ML-r2SCAN+rVV10 gives In2GaP3 (I-4m2) (at 300 K) a median lifetime (heat carriers) of 160 ps.
ML-r2SCAN+rVV10 predicts that Ba₁₄SrCaSi₇Ni₁₀ (R3̄, No. 148) has a reflectance (450 nm) of 43.1 %.
ML-r2SCAN gives Ni₅Cu₂Zn (I4/mmm, No. 139) an interband ε2 (2 eV) of 18.1.
ML-r2SCAN predicts that Hf₄Fe₄Sn₇ (I4/mmm, No. 139) has a Debye temperature of 300 K.